| crystal | space group | case | theory | remark | result |
|---|---|---|---|---|---|
| rhombohedral Mg4PdRh3 | R-3m | - | ML-r2SCAN | - | formation energy from the elements -0.6 eV per atom |
| tetragonal ZrO2(100) deposited on Te(10-10) | - | - | ML-r2SCAN+rVV10 with HSE06 band edges | - | E_v(ZrO2) - E_v(Te) -2.6 eV |
| Sr3Au on top of amorphous ZrO2, interfacial oxygen 2 nm⁻² | - | - | ML-r2SCAN | a learned potential made the glass; this method failed a lab check | eWF 3.5 eV |
| triclinic As2O11Ru4 | P-1 | (10-2)-oriented surface | ML-r2SCAN+U | - | ionization potential 5.5 eV |
| Cs2SnCl6(110)/CaBr2(110) junction | - | - | ML-r2SCAN+rVV10 | this method failed a lab check | work of separation per unit area 0.2 J m-2 |
| BeS2O5 | Fddd | - | ML-r2SCAN+U | - | electron effective mass 2.4 mₑ |
| Hf6Pd18Si11 | Immm | - | ML-r2SCAN, quasi-harmonic to first order | - | r²SCAN orientation-averaged coefficient of linear thermal expansion at 300 K 10 ×10⁻⁶ K⁻¹ |
| monoclinic Al10S13Se4 | Cm | hydrogen at the sulfur position, in the growth environment that most promotes this defect | ML-r2SCAN with HSE06 band edges | further charges may be stable | ΔH_f (E_F = E_VBM + E_g/2) 1.2 eV |